Ba(NO3)Cl [Pnma] was studied in ML-r2SCAN meta-GGA (remark: without LO-TO splitting), where its top optical phonon equals 1488 cm-1.
Cs3Ta3Nb6Se8O16 [C2/c] was studied in ML-r2SCAN meta-GGA, where its electronic permittivity equals 5.6.